Values estimated by a neural network (not calculations).

compound & symmetry & system & functional & remark & result \\
\hline
Al1 N1 & P6₃mc & sulfur replacing nitrogen & ML-PBE0 & further charges may be stable & transition level ε(1+/0) measured from the VBM 5.69 eV \\
Br1 Np1 O8 P2 & P-1 & - & ML-DFT-HSE06 & - & predicted band gap 1.65 eV \\